Neural-network predictions (not simulated directly).

Calculations on AgPd2S4 in #225 with ML-r2SCAN yield a Poisson's ratio of 0.408. Calculations on Ca2AgZn16 in #160 with ML-r2SCAN yield a Poisson's ratio of 0.272. Calculations on YNbPd2Bi2 in #31 with ML-r2SCAN yield a Poisson's ratio of 0.327. Calculations on Ti2FeIrN2Ga2 in I4/mmm with ML-r2SCAN yield a Poisson's ratio of 0.295. Calculations on Ti2Zn9Al3 in P-3m1 with ML-r2SCAN yield a Poisson's ratio of 0.268. With ML-r2SCAN, we obtain for AgAlSeS in #24 a Poisson's ratio of 0.369. With ML-r2SCAN, we obtain for V4InGaC2 in #187 a Poisson's ratio of 0.217. Calculations on Li5NbAg3Ru2O10 in P4mm with ML-r2SCAN yield a Poisson's ratio of 0.311. Calculations on LiRhS2 in #11 with ML-r2SCAN yield a Poisson's ratio of 0.289. Calculations on Sr4ZrAs4 in #137 with ML-r²SCAN+rVV10 yield a Poisson's ratio of 0.284. Calculations on YLaNi4Sn2 in #187 with ML-r2SCAN yield a Poisson's ratio of 0.316. With ML-r²SCAN+rVV10, we obtain for BaGa4PbS8 in #1 a Poisson's ratio of 0.274. Calculations on Sr2AlTe4 in #11 with ML-r²SCAN+rVV10 yield a Poisson's ratio of 0.276. With ML-r2SCAN, we obtain for YP5 in #11 a Poisson's ratio of 0.225. Calculations on CaGaCuRu in #164 with ML-r2SCAN yield a Poisson's ratio of 0.301. With ML-r2SCAN, we obtain for La2Mg4RuFe in #38 a Poisson's ratio of 0.294.